1. KNb0.75Sb0.25O3/NaTa0.25Nb0.75O3 on AgTaO3(001): an ML model of a dielectric-dependent hybrid + spin-orbit coupling (remark: this method failed a lab check) electron barrier from the first layer into the second 0.4 eV